These calculated values have been blurred a little, so none is exact.

Approximate r2SCAN interface segregation energy with respect to a bulk-like site in InP for Be replacing Ga or In at the interface of In0.5Ga0.5As grown on InP(001) (sheet concentration of 1.43×10¹⁴ atoms/cm²): about -0.27 eV.
What does approximate r2SCAN give for the interface segregation energy with respect to a bulk-like site in In0.5Ga0.5As of Cd replacing Ga or In at the interface of In0.5Ga0.5As grown on InP(001) (sheet concentration of 0.72×10¹⁴ atoms/cm²)? 0.1 eV.
If approximate r2SCAN is used for Sc in place of Al or Ga at the interface of Al0.5Ga0.5As on GaAs(001) (1.56×10¹⁴ per cm²), the resulting interface segregation energy with respect to a bulk-like site in GaAs is about -0.1 eV.
According to approximate HSE06, the interface segregation energy with respect to a bulk-like site in GaAs for nitrogen substituted for arsenic at the interface of AlAs grown on GaAs(001) (sheet concentration of 1.56×10¹⁴ atoms/cm²) equals -1.24 eV.
For Na in an interfacial interstitial site of the Si0.5Ge0.5/Si(111) heterostructure (sheet concentration of 1.95×10¹⁴ atoms/cm²) (remark: the alloy is an ordered stand-in), the impurity energy at the interface relative to the Si interior at the approximate r2SCAN level of theory is about -0.30 eV.
At the approximate HSE06 level, the interface segregation energy with respect to a bulk-like site in In0.5Al0.5As for Bi replacing As or P at the interface of In0.5Al0.5As grown on InP(001) (sheet concentration of 1.43×10¹⁴ atoms/cm²) is about -0.04 eV.
Next is Tl substituting for Ge or Si at the Si0.5Ge0.5/Si(111) heterointerface (sheet concentration of 1.95×10¹⁴ atoms/cm²) (remark: the alloy is an ordered stand-in), where approximate r2SCAN puts the interface segregation energy with respect to a bulk-like site in Si0.5Ge0.5 at about -0.1 eV.
Approximate HSE06 interface segregation energy with respect to a bulk-like site in AlN for Cu as an interstitial at the interface of AlN on GaN(0001) (2.85×10¹⁴ per cm²): about -0.61 eV.
The approximate r2SCAN interface segregation energy with respect to a bulk-like site in Si0.75Ge0.25 for B in place of Ge or Si at the interface of Si0.75Ge0.25 on Si(110) (0.6×10¹⁴ per cm²) (remark: the alloy is an ordered stand-in) is about 0.07 eV.
This section concerns Sc replacing Al or Ga at the interface of Al0.25Ga0.75As grown on GaAs(001) (sheet concentration of 1.56×10¹⁴ atoms/cm²), whose interface segregation energy with respect to a bulk-like site in Al0.25Ga0.75As in approximate HSE06 is 0.05 eV.
